Compound; Theory; Remark; n-type Schottky barrier [eV]
VTe₂/1L PtSe₂ contact; ML-r2SCAN+rVV10 with HSE06 band edges; this method failed a lab check; 0.81
Ni(100)/1L MoSe₂ contact; ML-r2SCAN+rVV10 with HSE06 band edges; this method failed a lab check; 0.83
In(101)/1L WSe₂ contact; ML-r2SCAN+rVV10 with HSE06 band edges; this method failed a lab check; 0.52
graphite/1L MoTe₂ contact; ML-r2SCAN+rVV10 with HSE06 band edges; this method failed a lab check; 0.85
TiTe₂/1L WSi₂N₄ contact; ML-r2SCAN+rVV10 with HSE06 band edges; this method failed a lab check; 2.00
Cu(110)/1L HfSe₂ contact; ML-r2SCAN+rVV10 with HSE06 band edges; this method failed a lab check; 0.18
W(100)/1L GaSe contact; ML-r2SCAN+rVV10 with HSE06 band edges; this method failed a lab check; 1.70
Ni(100)/1L SnS contact; ML-r2SCAN+rVV10 with HSE06 band edges; this method failed a lab check; 0.69
Os(101̄0)/1L ZrS₃ contact; ML-r2SCAN+rVV10 with HSE06 band edges; this method failed a lab check; 0.19
ZrSiSe/1L TiS₃ contact; ML-r2SCAN+rVV10 with HSE06 band edges; this method failed a lab check; 0.35
Ru(101̄0)/1L GeSe contact; ML-r2SCAN+rVV10 with HSE06 band edges; this method failed a lab check; 0.67
Ag(111)/1L MoSe₂ contact; ML-r2SCAN+rVV10 with HSE06 band edges; this method failed a lab check; 0.46
Os(0001)/1L GaSe contact; ML-r2SCAN+rVV10 with HSE06 band edges; this method failed a lab check; 0.87
Ag(111)/1L ZrNCl contact; ML-r2SCAN+rVV10 with HSE06 band edges; this method failed a lab check; 0.12
NbC(100)/1L WSi₂N₄ contact; ML-r2SCAN+rVV10 with HSE06 band edges; this method failed a lab check; 0.48
Cu(111)/1L WSi₂N₄ contact; ML-r2SCAN+rVV10 with HSE06 band edges; this method failed a lab check; 1.23
Cu(100)/1L arsenene contact; ML-r2SCAN+rVV10 with HSE06 band edges; this method failed a lab check; 0.70
Pd(100)/1L Sb₂Te₃ contact; ML-r2SCAN+rVV10 with HSE06 band edges; this method failed a lab check; 0.03
monolayer α-In2Se3 (tetrahedral In down) on PdBi2; ML-r2SCAN+rVV10 with HSE06 band edges; this method failed a lab check; 0.13
Mo(111)/1L MoSSe (S side down) contact; ML-r2SCAN+rVV10 with HSE06 band edges; this method failed a lab check; 0.70
Pt₃Sn(111)/1L MoSi₂N₄ contact; ML-r2SCAN+rVV10 with HSE06 band edges; this method failed a lab check; 0.95
IrO₂(110)/1L h-BN contact; ML-r2SCAN+rVV10 with HSE06 band edges; this method failed a lab check; 3.95
monolayer ZrNCl on Fe(110); ML-r2SCAN+rVV10 with HSE06 band edges; this method failed a lab check; 0.07
monolayer PtSe2 on Y(0001); ML-r2SCAN+rVV10 with HSE06 band edges; this method failed a lab check; 1.22
monolayer SnSe2 on Mo(110); ML-r2SCAN+rVV10 with HSE06 band edges; this method failed a lab check; 0.49
Bi(0001)/1L MoS₂ contact; ML-r2SCAN+rVV10 with HSE06 band edges; this method failed a lab check; 0.18
Ru(0001)/1L HfSe₂ contact; ML-r2SCAN+rVV10 with HSE06 band edges; this method failed a lab check; 0.26
Au(110)/1L MoSSe (Se side down) contact; ML-r2SCAN+rVV10 with HSE06 band edges; this method failed a lab check; 0.74
ZrSiSe/1L Sb₂Te₃ contact; ML-r2SCAN+rVV10 with HSE06 band edges; this method failed a lab check; 0.33
Fe(100)/1L WSe₂ contact; ML-r2SCAN+rVV10 with HSE06 band edges; this method failed a lab check; 0.50
Mo(100)/1L arsenene contact; ML-r2SCAN+rVV10 with HSE06 band edges; this method failed a lab check; 1.12
monolayer Bi2Se3 on W(110); ML-r2SCAN+rVV10 with HSE06 band edges; this method failed a lab check; -0.43